These calculated values have been blurred a little, so none is exact.

Approximate DFT (r2SCAN) | Mo migration by the vacancy mechanism in Cu (Fm-3m, fcc, on Cu's site, paired with a vacancy of Cu) | activation energy of diffusion | about 1.73 eV
We consider N on O's site next to interstitial Li in wurtzite ZnO (P63mc), for which the approximate hybrid DFT (HSE06) binding energy (positive if they attract) (between neutral defects) is about 1.8 eV.
The table lists the approximate r2SCAN (Ansatz, on VASP's structure) shift of the electron barrier for sample 14 of the junction between amorphous Ti0.50(Si,Ge)0.50 and the underlying Si0.5Ge0.5 with one As atom in an interstice of the film (site 1, coordination shell of 1 Ti, 3 Ge and 4 Si) as 0.15 eV.
For reference, the approximate r2SCAN+rVV10 work of separation for cubic NaCl(100)/cubic PbTiO3(100) is 1.41 J/m².
For the lowest energy found relative to the nearest pair (charge +1, 4.72 Å apart) for Ca on Y's site next to a vacancy of O in cubic Y2O3 (Ia-3), the approximate DFT (r2SCAN) value is about 0.20 eV.
The approximate HSE06 + spin-orbit coupling result for the electron barrier from the first layer into the second of the InxAl1−xP (x = 0.5)/AlxGa1−xAs (x = 0.375) heterojunction (substrate: GaAs(001)) is about -0.07 eV.
Here the hole barrier from the lower sheet into the upper for the HfNI/GaS vdW heterojunction (remark: this method failed a lab check: barrier for holes) is given by approximate r2SCAN+rVV10 with HSE06 band edges as about -1.23 eV.
Modelling Fm-3m NdSe(100) on F-43m CdS(100) (remark: this method failed a lab check: a barrier's change between two metals on one substrate; 4f levels left out) with approximate r2SCAN+rVV10 with HSE06 band edges, one finds that the electron barrier is about 0.60 eV.
If approximate hybrid DFT (HSE06) is used for the Ge-for-Al or Ge-for-Ga substitution at the heterointerface of Al0.25Ga0.75As on (001)-oriented GaAs (1.56×10¹⁴ per cm²), the resulting segregation energy (from the interior of Al0.25Ga0.75As) is -0.10 eV.
Based on approximate DFT (r2SCAN), the activation energy of diffusion for vanadium migration by the vacancy mechanism in Ni (Fm-3m, fcc, on Ni's site, paired with a vacancy of Ni) is estimated at about 2.49 eV.
Approximate DFT (r2SCAN) predicts the energy relative to the main interface site (in place of Si, in the sixth atomic layer of Si0.25Ge0.75) for Ge on (001)-oriented Si0.25Ge0.75 with Sn occupying Ge or Si lattice sites at the interface (1.59×10¹⁴ per cm²) (remark: the alloy is an ordered stand-in) to be about 0.0 eV.
Density functional theory with approximate hybrid DFT (HSE06) puts the migration barrier (in all three dimensions) for migration of the chlorine interstitial in MgO (charge state -1) at about 0.8 eV.
Evaluating the binding energy (positive if they attract) (Si_Hf(0) + Ta_Hf(+1) → Si_Hf–Ta_Hf(+1)) for Si on Hf's site next to Ta on Hf's site in monoclinic HfO2 (P21/c) with approximate hybrid DFT (HSE06) gives 0.2 eV.
For reference, the approximate DFT (r2SCAN) unrelaxed work of separation for the HfO2/crystalline RuW interface, with 7 interfacial O atoms per nm² (remark: a learned potential made the glass) is about 1.6 J/m².
We consider migration of the magnesium interstitial in cubic BAs (F-43m, cubic, zinc-blende, charge state +2), for which the approximate hybrid DFT (HSE06) migration barrier (in all three dimensions) is 2.08 eV.
What does approximate hybrid DFT (HSE06) give for the metastable transition level below conduction band (+4/+3) of a C(O)-Ta(Zr) pair in monoclinic ZrO2? 2.93 eV.
Approximate hybrid DFT (HSE06) puts the binding energy (positive if they attract) (between neutral defects) for a P(Si)-V(Si) pair in zinc-blende Si0.5Ge0.5 (F-43m, cubic, an ordered alloy) (remark: P_Si–v_Si can rearrange into a lower defect; P_Si(+1) can rearrange into a lower defect) at about 1.04 eV.
Using approximate r2SCAN+rVV10, we find that the unrelaxed work of separation for a Pb(111) contact to 1L GaS is about 0.2 J/m².
